Predictions of a model fitted to DFT for real and hypothetical materials (not simulated directly)

[ML-r2SCAN] Sr3Pt4Si2 in C2/m, monoclinic: ħω_p = 3.74 eV